ZnTe₀.₀₆₂₅S₀.₉₃₇₅/AlP₀.₇₅As₀.₂₅, (001) orientation, at the in-plane lattice constant of GaAs
functional: ML-HSE06 + SOC
remark: this method failed a lab check
hole barrier from the first layer into the second: -0.3 eV

Cd0.125Mg0.875Te/Hg0.6875Zn0.3125Te on MgTe(110)
functional: ML-HSE06 + SOC
remark: this method failed a lab check
hole barrier from the first layer into the second: -1.0 eV

In₀.₁₈₇₅Ga₀.₈₁₂₅As₀.₆₈₇₅Sb₀.₃₁₂₅/In₀.₆₈₇₅Al₀.₁₂₅Ga₀.₁₈₇₅As, (001) orientation, at the in-plane lattice constant of In₀.₆₂₅Al₀.₃₇₅As
functional: ML-HSE06 + SOC
remark: this method failed a lab check
hole barrier from the first layer into the second: 0.4 eV

InSb/Ga₀.₃₁₂₅Al₀.₆₈₇₅Sb, (110) orientation, at the in-plane lattice constant of InAs
functional: ML-HSE06 + SOC
remark: this method failed a lab check
hole barrier from the first layer into the second: 0.6 eV

In0.3125Ga0.6875As/In0.375Al0.5625Ga0.0625As on GaSb(001)
functional: ML-HSE06 + SOC
remark: this method failed a lab check
hole barrier from the first layer into the second: 0.3 eV

Cd₀.₂₅Mg₀.₇₅S₀.₀₆₂₅Te₀.₉₃₇₅/Mg₀.₅Cd₀.₅Te, (110) orientation, at the in-plane lattice constant of GaSb
functional: ML-HSE06 + SOC
remark: this method failed a lab check
hole barrier from the first layer into the second: -0.3 eV

GaN/In0.25Al0.375Ga0.375N on AlN(0001)
functional: ML-HSE06 + SOC
remark: this method failed a lab check
hole barrier from the first layer into the second: -0.1 eV

Ga₀.₂₅Al₀.₇₅As/In₀.₁₂₅Al₀.₀₆₂₅Ga₀.₈₁₂₅As₀.₃₁₂₅P₀.₆₈₇₅, (001) orientation, at the in-plane lattice constant of GaAs
functional: ML-HSE06 + SOC
remark: this method failed a lab check
hole barrier from the first layer into the second: -0.2 eV

AlAs/ZnTe₀.₃₇₅S₀.₆₂₅, (110) orientation, at the in-plane lattice constant of Ge
functional: ML-HSE06 + SOC
remark: this method failed a lab check
hole barrier from the first layer into the second: 0.1 eV

GaSb/Al₀.₀₆₂₅Ga₀.₉₃₇₅As₀.₁₂₅Sb₀.₈₇₅, (001) orientation, at the in-plane lattice constant of In₀.₀₆₂₅Ga₀.₉₃₇₅Sb
functional: ML-HSE06 + SOC
remark: this method failed a lab check
hole barrier from the first layer into the second: 0.0 eV

GaAs/Al₀.₈₇₅In₀.₁₂₅As, (110) orientation, at the in-plane lattice constant of InP
functional: ML-HSE06 + SOC
remark: this method failed a lab check
hole barrier from the first layer into the second: 0.5 eV

AlAs0.5625P0.4375/InSb on Al0.4375Ga0.5625As(001)
functional: ML-HSE06 + SOC
remark: this method failed a lab check
hole barrier from the first layer into the second: -2.1 eV